Estimates for ideal, clean interfaces

film of hexagonal Be(101̄0) on tetragonal Li₂CN₂(101) by surrogate r2SCAN+rVV10 (remark: this method failed a lab check: work of separation) → work of separation per unit area 0.74 J/m2
Pm-3m Pd3Sn(111) on Imm2 Cu2GeTe3(121) by surrogate r2SCAN+rVV10 → work of separation per unit area 1.47 J/m2
interface between Ba(110) and B-ended HfB₂(0001) by surrogate r2SCAN+rVV10 (remark: this method has passed no lab check, and failed one on pairs that react) → interface separation energy 3.14 J/m2
film of cubic Ir₂P(111) on orthorhombic GeS(100) by surrogate r2SCAN+rVV10 (remark: this method failed a lab check: work of separation) → work of separation per unit area 1.61 J/m2
film of tetragonal V₃S(110) on orthorhombic YF₃(010) by surrogate r2SCAN+rVV10 (remark: this method failed a lab check: work of separation) → work of separation per unit area 0.69 J/m2
interface between Ga(010) and RhSi(110) by surrogate r2SCAN+rVV10 (remark: this method has passed no lab check, and failed one on pairs that react) → interface separation energy 2.14 J/m2
film of monoclinic Ta₂Se₃(101̄) on tetragonal ZnP₂(001) by surrogate r2SCAN+rVV10 (remark: this method failed a lab check: work of separation) → work of separation per unit area 0.43 J/m2
Tl(0001) on MoO2(010) (tugarinovite structure) by surrogate r2SCAN+rVV10 (remark: this method has passed no lab check, and failed one on pairs that react) → interface separation energy 0.66 J/m2
film of cubic Cs₂PtCl₆(100) on trigonal SiO₂(011̄1) by surrogate r2SCAN+rVV10 → work of separation per unit area 0.18 J/m2
film of tetragonal Zr₂Ni(101) on tetragonal Sr₄P₂O(001) by surrogate r2SCAN+rVV10 (remark: this method failed a lab check: work of separation) → work of separation per unit area 1.44 J/m2
Fd-3m LuIr2(100) on P4/mmm SrNb4O6(001) by surrogate r2SCAN+rVV10 → work of separation per unit area 1.96 J/m2
film of cubic LaZn(110) on cubic YPt₂(111) by surrogate r2SCAN+rVV10 → work of separation per unit area 3.02 J/m2